| formula | space group | theory | bulk modulus B [GPa] |
|---|---|---|---|
| tetragonal thallium copper manganese sulfide (TlCuMnS2) | I-4m2, tetragonal | ML-r2SCAN+rVV10 | 45 |
| Y6Ni2Sb | Immm | ML-DFT-PBEsol | 63 |
| triclinic C7H6N2O3 | P-1, triclinic | ML-r2SCAN+rVV10 | 16 |
| trigonal titanium gold nitride (Ti2Au2N) | P-3m1, trigonal | ML-DFT-r2SCAN | 168 |
| triclinic ruthenium copper arsenide (RuCu7As16) | P1, triclinic | ML-r2SCAN+rVV10 | 88 |
| cubic ZrMnAu2 intermetallic | Fm-3m, cubic | ML-DFT-r2SCAN | 135 |
| Li3V5O14 | P-1 | ML-r2SCAN+rVV10 | 58 |
| hexagonal strontium calcium indium carbide (SrCa3In4C4) | P63mc, hexagonal | ML-r2SCAN+rVV10 | 60 |
| monoclinic cerium aluminum iodide (Ce3Al2I2) | C2/m, monoclinic | ML-r2SCAN+rVV10 | 34 |
| tetragonal thorium nickel antimonide (Th2Ni2Sb) | P4/mbm, tetragonal | ML-DFT-r2SCAN | 107 |
| orthorhombic holmium nickel germanide (HoNiGe2) | Cmcm, orthorhombic | ML-DFT-r2SCAN | 114 |
| cubic GaRh2 intermetallic | Fd-3m, cubic | ML-DFT-PBEsol | 225 |